According to ML-r2SCANh, MgZnTi₂O₆ (R3, No. 146) has an electronic permittivity of 4.55.
At the ML-r2SCAN+rVV10 level, Sc₂GaN₃ (Imm2, No. 44) shows a mean lattice thermal conductivity with one isotope of each element at 300 K by the Boltzmann equation in r2SCAN of 36 W/(m K).
At the ML-r2SCAN+rVV10 level, a Tl(0001)/BaO(001) (rock salt structure) stack (remark: this method failed a lab check) shows a work of separation of 0.53 J/m².
According to ML-r2SCAN, Ca₆Ta₉Zn₉Pd₂Au₂ (Pmmn, No. 59) has a formation energy of -0.24 eV per atom.
According to ML-r2SCAN and r2SCAN+rVV10, In2CCl2 (R-3m) has a static dielectric constant of 14.9.
According to ML-r2SCAN, the Pt₈Sn (0001) surface (R3̄m, No. 166) has a work function of 5.33 eV.
According to ML-HSE06, interstitial Cr in Cr2SiO4 (I-42d) (remark: further charges may be stable) has a transition level above valence band (+1/0) of 2.14 eV.
According to ML-r2SCAN, Hf5CoSn3 (P63/mcm) has a bulk modulus of 123 GPa.
According to ML-r2SCAN+rVV10, AgAlTe₂(110) (I4̄2d) on ZrO₂(001) (P4₂/nmc), fit 3 (remark: this method failed a lab check) has a work of separation of 0.64 J/m².
At the ML-r2SCAN level, In₀.₆₈W₀.₂₁Si₀.₁₁O₁.₈₇ glass (remark: a learned potential made the glass) shows a static dielectric constant of 14.5.
According to ML-r2SCAN, ScZr₅In₂ (Pbam, No. 55) has a plasma frequency of 2.61 eV.
At the ML-HSE06 level, Pd₄Pt₂Zn (C2/m, No. 12) shows a predicted band gap of 0.00 eV.
According to ML-r2SCAN, amorphous W56Co42Si2 (remark: a learned potential made the glass; the modulus is about 15% above a fully relaxed glass's) has a Young's modulus of 206 GPa.
At the ML-r2SCAN with HSE06 band edges level, a S-on-Sr antisite (SSr) in Sr₂SiS₄ (P2₁, No. 4) (Δμ at the growth limit of lowest defect ΔHf) (remark: further charges may be stable) shows a formation energy with Fermi level in mid gap of 0.91 eV.
At the ML-BEEF-vdW, on RPBE's structures level, the Sc₃Hf₄Ga₁₄In₄Sn₁₄ (100) surface (Amm2, No. 38) shows an adsorption energy of Cl by BEEF-vdW of -1.21 eV.
At the ML-r2SCAN+rVV10 level, a Mo(110)/NaCl(001) (rock salt structure) stack (remark: this method failed a lab check) shows a work of separation of 0.45 J/m².